ML estimates for known or invented materials (not first-principles results):

Compound, Symmetry, Method, r2SCAN electronic dielectric constant
Cu2Al2TeS3, C2, ML-r²SCAN, 6.75